Surrogate-model predictions for known or invented materials (not simulated directly).

ML-r²SCAN+rVV10 gives amorphous Zr57Sr25Ni18 oxide (remark: a learned potential made the glass) a formation energy per atom (E_form) of -3.35 eV per atom.

ML-r²SCAN with hybrid band edges gives amorphous Ti₀.₈Y₀.₂O₁.₉/4H-SiC (remark: a learned potential made the glass; this method failed a lab check) a CBM of Ti₀.₈Y₀.₂O₁.₉ relative to 4H-SiC of -0.41 eV.

ML-r²SCAN gives V3Ba on amorphous Al2O3 (remark: a learned potential made the glass) a work of separation W_sep without relaxation of 2.00 J/m2.

ML-r²SCAN predicts that AuHg [Pm3̄m] has an incompressibility of 90 GPa.

ML-r²SCAN predicts that TaW₂Si₆ [C222] has an incompressibility of 222 GPa.

an ML model of a dielectric-dependent hybrid + spin-orbit coupling gives β-Ga₁.₅In₀.₅O₃/β-Ga₂O₃, coherently strained to (010)-oriented β-Al₀.₂₅Ga₁.₇₅O₃ (remark: this method failed a lab check) a VBM of β-In₀.₅Ga₁.₅O₃ relative to β-Ga₂O₃ of 0.07 eV.

ML-r²SCAN gives MoZr deposited on amorphous HfSiO₄ (remark: a learned potential made the glass) a work of separation W_sep without relaxation of 2.39 J/m2.

ML-r²SCAN predicts that Be₂OSe [Cm] (remark: without LO-TO splitting) has a maximum zone-center phonon frequency (no LO-TO splitting) of 847 cm-1.